Calculated results with some random noise added

When the C_N-Ca_Al pair in wurtzite AlN is calculated with approximate HSE06, the stabilization energy of the pair in C_N(0) + Ca_Al(0) → C_N–Ca_Al(0) is 1.02 eV.

We ran approximate HSE06 on Ca at a site normally held by Ga next to one Mg atom in place of a host Ga atom in wurtzite GaN (P63mc) and found that its binding energy (positive if they attract) (Ca_Ga(0) + Mg_Ga(-1) → Ca_Ga–Mg_Ga(-1)) is 0.28 eV.

When the N_O-Cu_i pair in monoclinic HfO2 is calculated with approximate HSE06, the binding energy associated with N_O(+2) + Cu_i(+2) → N_O–Cu_i(+4) is -0.59 eV.

When a nearest-neighbor pair of a Ta_Hf substitution and gallium in place of one hafnium atom in HfZrO4 (Pc) (an ordered alloy) is calculated with approximate HSE06, the binding energy for all-neutral constituents is 4.07 eV.

When Ca on Zr's site next to Sr on Zr's site in monoclinic ZrO2 (P21/c) is calculated with approximate HSE06, the pair binding energy (Ca_Zr(-2) + Sr_Zr(-2) → Ca_Zr–Sr_Zr(-4)) is -0.68 eV.

We ran approximate HSE06 on Sc on Ti's site next to a vacancy of O in tetragonal SrTiO3 (I4/mcm) (remark: sensitive to the host's soft mode; the perfect host can distort, which the reference lacks) and found that its Fermi-level-dependent binding energy at the conduction band's bottom is -0.48 eV.

When In on Si's site next to interstitial Li in silicon is calculated with approximate HSE06, the binding energy (Fermi level at mid-gap) is 1.06 eV.

When Zr on La's site next to a vacancy of La in hexagonal La2O3 is calculated with approximate HSE06 (remark: the host may rearrange around Zr_La–v_La(-4); Zr_La–v_La(-4) may not be converged), the binding energy (positive if they attract) (Zr_La(-1) + v_La(-3) → Zr_La–v_La(-4)) is 0.28 eV.

When vanadium incorporated on the silicon sublattice adjacent to carbon on the silicon site in 4H-carborundum is calculated with approximate HSE06, the Eb for (C(Si)-vanadium(Si))⁺ formed from C(Si)⁰ + vanadium(Si)⁺ (positive = bound) is 0.3 eV.

We ran approximate HSE06 on the Hf_Si-Si_N complex in β-Si3N4 (remark: Hf_Si–Si_N(+4) may not be converged) and found that its binding energy of the +4 complex is 3.06 eV.

We ran approximate HSE06 on Mg in place of one In atom paired with a Zn atom occupying an In site in bixbyite In2O3 (Ia-3) and found that its binding energy (positive if they attract) (Mg_In(-1) + Zn_In(-1) → Mg_In–Zn_In(-2)) is -0.29 eV.

When a complex of a Ga atom occupying a Sn site and Ta in place of one Sn atom in rutile SnO2 is calculated with approximate HSE06, the binding energy of the complex formed via Ga_Sn(0) + Ta_Sn(+1) → Ga_Sn–Ta_Sn(+1) is 0.15 eV.

When substitutional magnesium on the zinc sublattice paired with an oxygen atom at an interstitial site in InGaZnO4 (P2/m) (an ordered alloy) is calculated with approximate HSE06, the charge-conserving binding energy for Mg_Zn(0) + O_i(+1) → Mg_Zn–O_i(+1) is -0.28 eV.

When substitutional Ga on the Si site adjacent to a single Cu interstitial in α-quartz SiO2 is calculated with approximate HSE06, the binding energy (positive if they attract) (Ga_Si(0) + Cu_i(+1) → Ga_Si–Cu_i(+1)) is 2.85 eV.

We ran approximate HSE06 on yttrium replacing an aluminum atom beside substitutional nitrogen on the oxygen sublattice in α-Al2O3 (R-3c) and found that its E_B (neutral) is 0.13 eV.

We ran approximate HSE06 on Na at a site normally held by Zn as a nearest neighbour of Na at a site normally held by Zn in zinc-blende ZnS (F-43m) and found that its fixed-charge binding energy (q = -2) is -0.25 eV.

We ran approximate HSE06 on a complex of the W monovacancy and the Se monovacancy at nearest-neighbour separation in bulk 2H-WSe2 and found that its binding energy (positive if they attract) (v_Se(0) + v_W(0) → v_Se–v_W(0)) is 2.54 eV.

We ran approximate HSE06 on one N atom in place of a host O atom next to substitutional N on the O site in rock-salt MgO and found that its binding energy for N_O(+1) + N_O(+1) → N_O–N_O(+2) is 2.76 eV.

We ran approximate HSE06 on a vacant In site and an empty P lattice site on neighbouring sites in zinc-blende InP (F-43m) (remark: v_In can rearrange into a lower defect) and found that its binding energy (positive if they attract) (Fermi level at mid-gap) is 2.43 eV.

We ran approximate HSE06 on one Al atom in place of a host Zn atom as a nearest neighbour of the Al-on-Zn substitution in ZnTe (F-43m) and found that its binding energy for E_F pinned at the valence band's top is -0.22 eV.